C4H20MnN4Se2 (C2/c) by ML-r2SCAN+rVV10 -> hole mass 12.3 m_e
C₇H₁₄Cl₂O₃ (No. 31) by ML-HSE06 -> estimated band gap 6.53 eV
Ba₁₆ScZnSbO₁₇ (No. 69) by ML-r2SCAN -> electron effective mass 0.67 m_e
cubic CdS(110) with a trigonal TiTe₂(0001) overlayer by ML-r2SCAN+rVV10 (remark: this method failed a lab check) -> work of separation 0.26 J/m²
amorphous Ta79Ni11Mo10 oxide by ML-r2SCAN (remark: a learned potential made the glass) -> static dielectric constant 18.5
CuPd(110) on LaScO3(010) (orthorhombic perovskite structure) by ML-r2SCAN+rVV10 with HSE06 band edges -> electron barrier 3.62 eV
NaYAs₂O₇ (No. 5), 300 K by ML-r2SCAN+U -> isotopically pure lattice thermal conductivity 1.48 W/(m K)
La₂SF₄ (No. 166) by ML-r2SCAN+rVV10 -> formation energy -3.92 eV/atom
Pt(001)/ε-TaN-structured TaN(112̄0) interface by ML-r2SCAN+rVV10 (remark: this method failed a lab check) -> work of separation 2.90 J/m²
PtAl₂ in contact with BeTe(110) by ML-r2SCAN -> interface energy 1.00 J/m²
SrCu2O2 (Pnma), (010) surface by ML-r2SCAN -> ionization potential 3.70 eV
LiTiO2F (C2/m) by ML-HSE06 -> estimated band gap 4.89 eV